ML estimates for known or invented materials (not calculations)

- 1L-HfS2/tin (100): ML-r2SCAN+rVV10 with HSE06 band edges (remark: this method failed a lab check) Φ_Bn 0.3 eV
- monolayer PbI2 on Pb(111): ML-r2SCAN+rVV10 with HSE06 band edges (remark: this method failed a lab check) Φ_Bn -0.3 eV